Zr₀.₅₈Si₀.₄₂OxNy glass (N/(N+O) = 0.5) was studied in ML-r²SCAN (remark: a learned potential made the glass), where its static dielectric constant equals 18.9.
the Ta₅B₆(010)/MgSe₂(110) interface was studied in ML-r2SCAN+rVV10 with HSE06 band edges (remark: this method failed a lab check), where its electron barrier equals 1.23 eV.
Sc2Mn3V4 (C2/c) was studied in ML-r²SCAN, where its plasma frequency equals 1.80 eV.
The (100) face of RbCl (Pm3̄m) (from the bulk band edges) was studied in ML-r2SCAN+rVV10, where its ionization energy equals 6.20 eV.
amorphous Ti58Hf30Ga12 oxide was studied in ML-r2SCAN+rVV10 (remark: a learned potential made the glass), where its Young's modulus equals 129 GPa.
Within ML-r2SCAN+U, YFeO₃ (Pnma) (remark: without LO-TO splitting) is found to have a highest zone-center phonon frequency of 654 cm-1.
HgBeSi2N3P (P1) was studied in ML-r2SCANh, where its static dielectric constant equals 11.7.
The (011) face of Zr₆RuRh₅ (Cmmm) was studied in ML-r²SCAN, where its surface energy equals 1.80 J/m2.
Within ML-r2SCAN with HSE06 band edges, PtIn2 on Ge(001) (remark: this method failed a lab check) is found to have an electron barrier of 0.69 eV.
Within ML-HSE06, interstitial oxygen (Oᵢ) in LiGaO₂ (I4₁/amd) (remark: further charges may be stable) is found to have a transition level above valence band (+1/0) of 0.99 eV.
The (112̄) face of Ag₆Au₂Ga (C2/m) was studied in ML-r²SCAN, where its adsorption energy of H by r2SCAN equals 0.10 eV.
Na6UO6 (P4/n) was studied in ML-r²SCAN, where its estimated band gap equals 2.37 eV.
the MgV₂O₆(101̄)/Ge(100) heterointerface, coincidence cell 2 was studied in ML-r2SCAN+rVV10 with HSE06 band edges, where its valence offset (film less substrate) equals -3.58 eV.
single-layer GaS in contact with Pb(110) was studied in ML-r2SCAN+rVV10 with HSE06 band edges (remark: this method failed a lab check), where its electron barrier equals 0.42 eV.
Within ML-PBEsol, MnCo₃Ga₄ (P4/mmm) is found to have a phonon-limited resistivity at 300 K of 12.6 μΩ cm.
Within ML-r²SCAN, the (111) face of Ti₃ZnB₂MoRu₃ (P4/mbm) is found to have a work function of 4.19 eV.